Machine-learning estimates, not calculations

Crystal, Method, Remark, Work of separation W_sep [J/m²]
MgPd(110) with a Hf₂Te(001) overlayer, ML-r2SCAN+rVV10, -, 1.45
YCuS₂(100) with a CuAu(110) overlayer, ML-r2SCAN+rVV10, this method failed a lab check: work of separation, 1.07
AgYTe₂(001) with an InBr(010) overlayer, ML-r2SCAN+rVV10, -, 0.35
NaF(100) with a LiF(100) overlayer, ML-r2SCAN+rVV10, -, 0.27
I4/mmm Pt2Si(112) on Fm-3m LiH(100), ML-r2SCAN+rVV10, this method failed a lab check: work of separation, 1.22
Cu₂ZnGeS₄(001) with a Bi₂Ru₂O₇(100) overlayer, ML-r2SCAN+rVV10, this method failed a lab check: work of separation, 1.34
rhombohedral BaTiO₃(112̄0) with an InGaO₃(112̄0) overlayer, ML-r2SCAN+rVV10, -, 1.45
AlSb(110) with a Ti₅Si₃(101̄0) overlayer, ML-r2SCAN+rVV10, this method failed a lab check: work of separation, 2.23
P-3m1 MgAl2C2(0001) on F-43m GaSb(111)A, ML-r2SCAN+rVV10, -, 0.81
Co₂B(101) with a Pd(111) overlayer, ML-r2SCAN+rVV10, -, 4.4
LaYO₃(110) with a PtGe₂(010) overlayer, ML-r2SCAN+rVV10, this method failed a lab check: work of separation, 1.06
Na(110)/NaF(110) interface, ML-r2SCAN+rVV10, this method failed a lab check: a work of adhesion's change between two substrates, 0.42
Ca₃SiO(100) with a HoRh(110) overlayer, ML-r2SCAN+rVV10, this method failed a lab check: work of separation, 1.29
Fm-3m Co2MnGe(110) on Cmc21 Sr2Nb2O7(010), ML-r2SCAN+rVV10, this method failed a lab check: work of separation, 1.26
RbLaSe₂(0001) with a Ba₃P₄(010) overlayer, ML-r2SCAN+rVV10, -, 0.59
InI(111) with a BaSnO₃(100) overlayer, ML-r2SCAN+rVV10, -, 0.83